Estimates, from a fitted model

Columns: ML-estimated formation enthalpy [eV/at.]; ML-estimated temperature of fusion [K]; ML-estimated room-temperature thermal conductivity [W/(m K)]
potassium aluminum bromide (KAlBr4) (P2_1/c, No. 14): -1.7 532 0.54
silver antimonide (Ag0.7Sb0.3): 0.00 884 24.8
Na4 O5 Se1: -1.7 1117 2.32
VEuMoO7 (P-1): -2.6 1369 2.23
potassium barium nitride (KBaN): -0.33 922 1.69
niobium oxide (NbO3) (Pm-3m, No. 221): -2.5 1831 10.9
H2 O5 Rb2 S1: -1.8 719 0.88
InCl3: -1.4 681 1.69
CuAu2: -0.05 1270 218
hafnium nitride (Hf3N5): -1.6 2556 9.0
Sr4MgFeH12: -0.53 1141 2.35
intermetallic Sr0.931Mg1.0305Ta1.0305In0.008: 0.11 1242 8.0
intermetallic Y5In3: -0.54 1623 1.90
Ir2 O12 S3: -1.2 1012 7.6
DyInO3: -2.9 2344 9.1
Lu1 Pd2 Si1: -1.0 1793 11.4
intermetallic DyCd2: -0.38 1368 25.1
calcium phosphide (Ca3P2): -1.3 1817 3.87
strontium iridium sulfide (Sr0.0268Ir0.6432S2): -0.49 1432 8.7
Li1 Rb2 Te2: -1.1 924 0.78
Gd2ZnO4: -3.2 2095 3.53
lithium chromium antimonide (Li6CrSb3): -0.56 1111 2.12
CuSiO2: -2.1 1208 4.33
Li12CuHg3Cl20: -1.6 663 0.93
Sr2MoO5: -2.8 1706 1.86
As1 S4: -0.07 478 2.31
intermetallic TaSn1.4Ag0.6 (P6_3/mmc, No. 194): -0.05 1382 9.5
Ce2 Mn1 Sb3: -1.0 1566 1.98
silver praseodymium fluoride (AgPrF4) (P-6, No. 174): -3.3 1160 1.18
intermetallic Sc5In3: -0.53 1679 3.31
mercury oxide (Hg5O12): -0.09 616 2.08
Fe1 H2 O5 W1: -1.6 942 2.02